Machine-learning estimates, not calculations

Task: estimate the ML-estimated r2SCAN+rVV10 result for the Ta3N5(110) (pseudobrookite structure)–AgMg(110) interface (remark: this method failed its lab check).
Answer: work of separation 1.3 J/m²